Formula; Theory; Remark; Work of separation [J/m²]
InTaO4(110) [P2/c]/CuBS2(101) [I-42d] stack; ML-r2SCAN+rVV10; this method failed a lab check; 1.04
Rh(111) [Fm-3m]/MoTe2(0001) [P63/mmc] stack; ML-r2SCAN+rVV10; this method failed a lab check; 1.62
Ga(001) [Cmce]/AgCd2GaS4(100) [Pmn21] stack; ML-r2SCAN+rVV10; this method failed a lab check; 0.80
I4/mmm Ba2HfS4(110) on P42/mnm GeO2(100); ML-r2SCAN+rVV10; this method failed a lab check; 0.82
Ti2GaN(10-10) [P63/mmc]/SrMg2Bi2(0001) [P-3m1] stack; ML-r2SCAN+rVV10; this method failed a lab check; 0.85
ScB12(100) [Fm-3m]/HoTl(100) [Pm-3m] stack, coincidence cell 4; ML-r2SCAN+rVV10; this method failed a lab check; 4.19
BaAg5(11-21) [P6/mmm]/TiTc(100) [Pm-3m] stack; ML-r2SCAN+rVV10; this method failed a lab check; 2.68
Pm-3m TbZn(110) on P-3m1 BaMg2P2(0001); ML-r2SCAN+rVV10; this method failed a lab check; 1.37
Si(110) [Fd-3m]/ZnO(10-10) [P63mc] stack; ML-r2SCAN+rVV10; this method failed a lab check; 2.15
Hf2Si(101) [I4/mcm]/BaCl2(001) [Pnma] stack; ML-r2SCAN+rVV10; this method failed a lab check; 0.79
LuRh2(110) [Fd-3m]/GeTe(11-20) [R3m] stack; ML-r2SCAN+rVV10; this method failed a lab check; 2.65
Sr2NBr(10-14) [R-3m]/YPt2(110) [Fd-3m] stack; ML-r2SCAN+rVV10; this method failed a lab check; 1.62
Si3N4(10-10) [P31c]/TiN(100) [Fm-3m] stack; ML-r2SCAN+rVV10; this method failed a lab check; 2.22
Ca3Ti2O7(100) [Cmc21]/InSe(0001) [P-6m2] stack; ML-r2SCAN+rVV10; this method failed a lab check; 0.31
AlTi4N3(0001) [P63/mmc]/WC(10-10) [P-6m2] stack, coincidence cell 3; ML-r2SCAN+rVV10; this method failed a lab check; 6.31
Li2Te(110) [Fm-3m]/YF3(101) [Pnma] stack; ML-r2SCAN+rVV10; this method failed a lab check; 0.66